Pt$_6$Zn$_2$B in #225 / ML-r2SCAN meta-GGA / permittivity at 633 nm (ε2): 36.5
Sc$_5$Ir$_3$Ge in #193 / ML-r2SCAN meta-GGA / permittivity at 633 nm (ε2): 19.7
La$_2$Rh$_3$PdGe$_4$ in #115 / ML-r2SCAN meta-GGA / permittivity at 633 nm (ε2): 11.0
Ca$_4$YIn$_5$ in #139 / ML-r2SCAN meta-GGA / permittivity at 633 nm (ε2): 17.5
VZr$_4$Pd$_5$ in #123 / ML-r2SCAN meta-GGA / permittivity at 633 nm (ε2): 13.7
LaSc3SiTe2C in Amm2 / ML-r2SCAN meta-GGA / permittivity at 633 nm (ε2): 11.1
V$_9$Ru$_3$Au$_4$ in #99 / ML-r2SCAN meta-GGA / permittivity at 633 nm (ε2): 34.3
TaRu2Al8 in Immm / ML-r2SCAN meta-GGA / permittivity at 633 nm (ε2): 17.2